| formula | space group | theory | remark | predicted electronic band gap E<sub>g</sub> with SOC included [eV] |
|---|---|---|---|---|
| La3Ag3Hg8Se2S12 | P21/m | ML-HSE06 hybrid DFT | - | 1.7 |
| Tb2Ir3Ga | R-3m | ML-r2SCAN meta-GGA | 4f levels left out | 0.0 |
| Cu<sub>8</sub>Si<sub>2</sub>PIr<sub>4</sub> | R3m, rhombohedral | ML-r2SCAN meta-GGA | - | 0.0 |
| Ba<sub>6</sub>SbP<sub>2</sub>I<sub>3</sub> | C2/m, monoclinic | ML-r2SCAN+rVV10 | - | 1.2 |
| CrCdTe<sub>2</sub> | R-3m, rhombohedral | ML-r2SCAN meta-GGA | - | 0.0 |
| Ag<sub>2</sub>Mg(CS<sub>3</sub>)<sub>2</sub> | R-3, rhombohedral | ML-HSE06 hybrid DFT | - | 2.9 |
| double perovskite IrZnSr2O6 | P21/c, No. 14 | ML-r2SCAN+U | - | 0.7 |
| AgMgInSe<sub>3</sub> | C222<sub>1</sub>, orthorhombic | ML-HSE06 hybrid DFT | - | 1.6 |
| MgNiIrAl | F-43m, cubic | ML-r2SCAN meta-GGA | - | 0.0 |
| Ga2BiSbTe3 | P213 | ML-DFT (PBEsol) | - | 0.3 |
| Na4VN3 | Ibca | ML-HSE06 hybrid DFT | - | 2.6 |
| NaBP<sub>2</sub>O<sub>7</sub> | P2<sub>1</sub>, monoclinic | ML-HSE06 hybrid DFT | - | 8.0 |
| La<sub>4</sub>Al<sub>3</sub>Zn<sub>2</sub>Ru<sub>8</sub>Rh | Immm, orthorhombic | ML-r2SCAN meta-GGA | - | 0.0 |
| Ba3GaSn12 | P4/mmm | ML-r2SCAN meta-GGA | - | 0.0 |
| Sc<sub>17</sub>AlW<sub>3</sub>O<sub>36</sub> | P1, triclinic | ML-r2SCANh | - | 4.4 |
| AcAlS3 | Pnma | ML-HSE06 hybrid DFT | - | 2.7 |